| formula | space group | system | functional | remark | result |
|---|---|---|---|---|---|
| non-crystalline (K2O)0.354(Al2O3)0.22(HfO2)0.425 | - | - | ML-r²SCAN | a learned potential made the glass | static dielectric constant 9.9 |
| SnHg6Ge2Se8S4 | P1, no. 1 | - | ML-r²SCAN | - | mean lattice thermal conductivity with one isotope of each element at 300 K by the Boltzmann equation in r2SCAN 0.39 W/(m K) |
| monolayer SnS on Bi(0001) | - | - | ML-r²SCAN+rVV10 with HSE06 band edges | this method failed a lab check | electron barrier 1.00 eV |
| HgGe(PO4)2 | C2/m | - | ML-r²SCAN | - | mean lattice thermal conductivity with one isotope of each element at 300 K by the Boltzmann equation in r2SCAN 4.1 W/(m K) |
| ZnP2S6 | C2, no. 5 | - | ML-HSE06 | - | electronic permittivity 5.37 |
| non-crystalline Si0.89Al0.11O1.076N0.579 | - | - | ML-r²SCAN | a learned potential made the glass | formation energy -2.18 eV/atom |
| Pm-3m YPd3(111) on P4/nmm NdSF(001) | - | - | ML-r²SCAN+rVV10 with HSE06 band edges | this method failed a lab check; 4f levels left out | electron barrier -0.17 eV |
| 1T′-HfTe2 bilayer | - | - | ML-r²SCAN+rVV10 | this method failed a lab check | work of separation 0.310 J/m² |
| HgSnS2 | I-42d | - | ML-r²SCAN | - | electronic permittivity 9.7 |
| Rb2Na2P2Se6 | C2/m, no. 12 | - | ML-r²SCAN+rVV10 | - | electron effective mass 0.52 m_e |
| monolayer SnS on VS2 | - | - | ML-r²SCAN+rVV10 with HSE06 band edges | this method failed a lab check | electron barrier 1.83 eV |
| K4BiPu3S8 | R-3m, no. 166 | - | ML-HSE06 with spin-orbit coupling where it matters, averaged at 300 K, over all directions | - | mean hole mass in HSE06 11.9 mₑ |
| amorphous Si42Sr30Al28 oxide | - | - | an ML model of a learned potential | - | density 3.15 g/cm³ |
| TlMoO4Br | C2 | (101) surface, from the bulk band edges | ML-r²SCAN | - | ionization potential 7.45 eV |
| RhPdAuBi | F-43m, no. 216 | - | ML-r²SCAN | - | formation energy -0.04 eV/atom |
| Fe3(HRuO4)(H2RuO4)(OH)6·6H2O | P1 | - | ML-r²SCAN+U+rVV10 | - | shear modulus 25.5 GPa |
| Na4HfS4 | P-42_1c, no. 114 | - | ML-r²SCAN+rVV10 | - | formation energy -1.51 eV/atom |
| Pm-3m HfRu(110) covered by Pmn2_1 Cu3AsS4(010) | - | - | ML-r²SCAN+rVV10 | this method failed a lab check | work of separation 3.10 J/m² |
| BaBi(BO3)(TeO3) | P2_1, no. 4 | - | ML-HSE06 | - | electronic permittivity 3.76 |
| Ni2P on AlN(000-1) | - | - | ML-r²SCAN with HSE06 band edges | this method failed a lab check | electron barrier 2.43 eV |
| LaRuBa3 | I4mm, no. 107 | - | ML-r²SCAN | - | formation energy 0.02 eV/atom |
| Na6Ca3Ta2O11 | P2_1/m, no. 11 | - | ML-r²SCAN | - | electron effective mass 0.69 m_e |
| non-crystalline (La2O3)0.504(GeO2)0.271(ZnO)0.226 | - | - | ML-r²SCAN | a learned potential made the glass | static dielectric constant 21.2 |
| Li4BaBi2 | R-3m | - | ML-r²SCAN | - | bulk modulus 27.1 GPa |
| amorphous Al71La29 oxide | - | - | ML-r²SCAN | a learned potential made the glass | predicted gap with tail states 4.13 eV |
| SrHf(BO3)2 | P-31c, no. 163 | - | ML-r²SCAN | - | electronic permittivity by r2SCAN 3.10 |
| Ta2Nb5BC6 | Cmcm | - | ML-r²SCAN | - | shear modulus 199 GPa |
| SrF2(110) (fluorite type) covered by Ta(110) | - | - | ML-r²SCAN+rVV10 | this method failed a lab check | work of separation 0.72 J/m² |
| ScSi/α-Ga2O3(0001) contact | - | - | ML-r²SCAN with HSE06 band edges | this method failed a lab check | electron barrier -0.01 eV |
| UNiP2 | P4/nmm, no. 129 | - | ML-r²SCAN | - | plasma frequency 2.51 eV |
| Pd4InSi | Pmc2_1, no. 26 | (010)-oriented surface | ML-r²SCAN | - | work function 4.46 eV |
| a-La0.6Nb0.4O1.9/4H-SiC interface | - | - | ML-r²SCAN with hybrid band edges | a learned potential made the glass; this method failed a lab check | electron barrier 0.01 eV |